Estimates, from a fitted model

For each compound: ML-estimated Debye temperature [K]; ML-estimated formation enthalpy [eV/at.]; ML-estimated bulk modulus K [GPa]; ML-estimated volume per atom [Å^3]
NbHfCe 164, -0.06, 69, 24.4
InTi₃ 357, -0.19, 106, 18.08
Al₅In₃O₁₂ 637, -2.85, 202, 10.36
Sn₄Co₃Li₁₂Se₁₃ 247, -0.92, 37.0, 20.5
Ru₂As 330, -0.17, 219, 14.13
La3AlS6 (Cmc21) 288, -2.22, 67, 24.3
Ge3PtAu 227, -0.22, 125, 17.96
Sr2Sb2Ge2F2O 225, -1.95, 48.1, 21.8
Cu3Co2S6 334, -0.40, 93, 16.26
Na6YbB3O9 449, -2.59, 69, 11.89
Sr15DySi22 339, -0.50, 53, 25.1
Ru₄Ag₃YO₁₂ 414, -1.27, 203, 11.29
Zr₀.₉₅Hf₀.₀₅ (P6₃/mmc) 271, -0.07, 93, 23.2
Fe₄GdO₁₂ 451, -1.55, 99, 12.02
Rh₅SrAs₃ 304, -0.67, 151, 16.30
Eu₂Ge₃Se₃ 224, -1.16, 45.7, 25.2